Estimated by a model fitted to DFT

At the ML-r²SCAN+rVV10 level, an YAg (111) [Pm-3m]/CuTe (001) [Pmmn] junction shows a work of separation of 1.53 J/m². At the ML-r²SCAN+rVV10 level, a Nb4O5 (100) [P4_2/nmc]/YPtSb (110) [F-43m] junction (remark: this method failed a lab check: work of separation) shows a work of separation of 2.75 J/m². According to ML-r²SCAN+rVV10, a ZrRu (110) [Pm-3m]/SrCaSi (100) [Pnma] junction (remark: this method failed a lab check: work of separation) has a work of separation of 1.65 J/m². According to ML-r²SCAN+rVV10, a HfO2 (100) [Pca2_1]/Ca3SnO (110) [Pm-3m] junction has a work of separation of 1.02 J/m².